Machine-learning estimates, not calculations

When P6/mmm ThIr₅ (0001) on Fm-3m HfO₂ (111) is calculated with ML-estimated r2SCAN+rVV10 (remark: this method failed a lab check: work of separation), the work of separation is 1.7 J/m².
When I4/mmm Ca₄As₂O (001) on I4/mmm OsAl₂ (001) is calculated with ML-estimated r2SCAN+rVV10, the work of separation is 1.06 J/m².
When Fm-3m Ir₂P (110) on P-3m1 SrMg₂As₂ (0001) is calculated with ML-estimated r2SCAN+rVV10 (remark: this method failed a lab check: work of separation), the work of separation is 1.87 J/m².
When Im-3m Fe (110) on P6₃/mmc Zr₂N₂S (0001) is calculated with ML-estimated r2SCAN+rVV10 (remark: this method failed a lab check: work of separation), the work of separation is 3.05 J/m².
We ran ML-estimated r2SCAN+rVV10 on Fm-3m TiC(100) on P6/mmm YGa2(0001) and found that its work of separation is 2.26 J/m².
We ran ML-estimated r2SCAN+rVV10 on Fm-3m TbN (100) on F-43m GaP (100) and found that its work of separation is 1.35 J/m².
We ran ML-estimated r2SCAN+rVV10 on C2/m Pt₃Si (11-1) on Fm-3m Mg₂Sn (111) (remark: this method failed a lab check: work of separation) and found that its work of separation is 2.15 J/m².
We ran ML-estimated r2SCAN+rVV10 on Fm-3m CaSe (100) on P-43n Ag₃PO₄ (100) and found that its work of separation is 1.32 J/m².
We ran ML-estimated r2SCAN+rVV10 on Fm-3m CoSi₂ (111) on Im-3m Li (111) and found that its work of separation is 2.4 J/m².
We ran ML-estimated r2SCAN+rVV10 on Pm-3m YPd₃ (100) on Pnnm FeSe₂ (101) (remark: this method failed a lab check: work of separation) and found that its work of separation is 2.34 J/m².
We ran ML-estimated r2SCAN+rVV10 on Fm-3m LaMg₃ (110) on Fd-3m NdPt₂ (110) and found that its work of separation is 2.95 J/m².
We ran ML-estimated r2SCAN+rVV10 on Fm-3m PaAs (100) on Pm-3m TmTl (100) and found that its work of separation is 2.15 J/m².